Output of a DFT surrogate for real and hypothetical materials.

Calculations on amorphous 69.3HfO2–20.9Ta2O5–9.8Lu2O3 (mol%) with ML-r²SCAN+rVV10 (remark: a learned potential made the glass) yield a density of 8.96 g/cm³. With ML-r2SCAN, we obtain for amorphous Ta88B8Hf4 (remark: a learned potential made the glass) a density of 15.54 g/cm³.